Machine-learning estimates, not calculations

surrogate r²SCAN+rVV10 run on film of Ag(110) on Ba3P4(110) (remark: this method failed a lab check: work of separation) finished: interfacial work of separation = 1.05 J/m²
surrogate r²SCAN+rVV10 run on film of W5Si3(101) on rhombohedral Ga2O3(01-12) (remark: this method failed a lab check: work of separation) finished: interfacial work of separation = 2.4 J/m²
surrogate r²SCAN+rVV10 run on I4/m Ta4N5(100) on P63/mmc Ta2AlC(0001) finished: interfacial work of separation = 3.88 J/m²
surrogate r²SCAN+rVV10 run on P-6m2 WN(0001) on P-3m1 Er2O2Se(0001) (remark: this method failed a lab check: work of separation) finished: interfacial work of separation = 2.51 J/m²
surrogate r²SCAN+rVV10 run on film of HoTl(110) on Y2C(0001) finished: interfacial work of separation = 2.02 J/m²
surrogate r²SCAN+rVV10 run on film of IrF3(0001) on SiC2N4(111) finished: interfacial work of separation = 1.57 J/m²
surrogate r²SCAN+rVV10 run on P63/mmc Tl(0001) on C2/m Ni3Sn4(100) finished: interfacial work of separation = 1.82 J/m²
surrogate r²SCAN+rVV10 run on P63/mmc CuS(0001) on Fm-3m ZrO2(111) (remark: this method failed a lab check: work of separation) finished: interfacial work of separation = 1.27 J/m²
surrogate r²SCAN+rVV10 run on film of V3Sn(100) on NbSe3(001) finished: interfacial work of separation = 2.41 J/m²
surrogate r²SCAN+rVV10 run on film of WB(001) on Cu15Si4(100) finished: interfacial work of separation = 3.62 J/m²
surrogate r²SCAN+rVV10 run on film of Be(10-10) on Nb3Se4(10-10) finished: interfacial work of separation = 1.79 J/m²
surrogate r²SCAN+rVV10 run on Sn(100) on CaCO3(10−14) (calcite structure) (remark: this method failed a lab check: a work of adhesion's change between two substrates) finished: interfacial work of separation = 0.35 J/m²